Surrogate-model predictions

beta-Ga2O3 (C2/m), nearest-neighbour configuration of the Al-on-Ga substitution and interstitial Be
functional: ML-HSE06
remark: shallow levels aren't counted
depth of the +2/0 level below the CBM: 0.1 eV

theta-Al2O3, one Be atom in an interstitial position and substitutional C on the Al site side by side
functional: ML-HSE06
remark: shallow levels aren't counted
ε(-1/-2) measured down from the conduction band edge: 0.47 eV